Surrogate-model predictions

surrogate r2SCAN+rVV10 run on ZrMo2 (110) (Fd-3m)/ZnSe2 (110) (Pa-3) junction (remark: this method failed a lab check: work of separation) finished: work of separation = 3.65 J/m²
surrogate r2SCAN+rVV10 run on C2/m TaSb2(001) on C2/c LaNbO4(22-1) (remark: this method failed a lab check: work of separation) finished: work of separation = 1.75 J/m²
surrogate r2SCAN+rVV10 run on P-31c Ti3O(0001) on F-43m CdSe(111)A (remark: this method failed a lab check: work of separation) finished: work of separation = 2.49 J/m²
surrogate r2SCAN+rVV10 run on NiMnSb (111) (F-43m)/InTaO4 (010) (P2/c) junction (remark: this method failed a lab check: work of separation) finished: work of separation = 2.02 J/m²